A fitted model's guesses for materials that may not exist.

1. MgB2Pd2Rh [P42/mmc]: ML-DFT (r2SCAN) phonon-limited resistivity at 300 K 20.8 μΩ cm
2. Sc2RuAl3 [P63/mmc]: ML-PBEsol with spin–orbit coupling phonon-limited resistivity at 300 K 53 μΩ cm
3. LaZnTa2 [P4/nmm]: ML-PBEsol with spin–orbit coupling phonon-limited resistivity at 300 K 61 μΩ cm
4. MgZr5N6 [C2/m]: ML-DFT (r2SCAN) phonon-limited resistivity at 300 K 24.2 μΩ cm
5. TbAlInAgPd [P-6m2]: ML-DFT (r2SCAN) phonon-limited resistivity at 300 K 19.5 μΩ cm
6. FeSc2 [Cmce]: ML-DFT (r2SCAN) phonon-limited resistivity at 300 K 95 μΩ cm
7. Ba2RhAuN [P4/mmm]: ML-DFT (r2SCAN) phonon-limited resistivity at 300 K 18.4 μΩ cm
8. RhV2 [Fd-3m]: ML-PBEsol with spin–orbit coupling phonon-limited resistivity at 300 K 65 μΩ cm
9. Fe2Cu3Pd12Pt [P3m1]: ML-DFT (r2SCAN) phonon-limited resistivity at 300 K 9.5 μΩ cm
10. Mg5Au2 [Ibam]: ML-DFT (r2SCAN) phonon-limited resistivity at 300 K 9.4 μΩ cm
11. Mn2SiN [P63/mmc]: ML-DFT (PBEsol) phonon-limited resistivity at 300 K 62 μΩ cm
12. Ti2Ge3Si [Pmma]: ML-DFT (r2SCAN) phonon-limited resistivity at 300 K 23.4 μΩ cm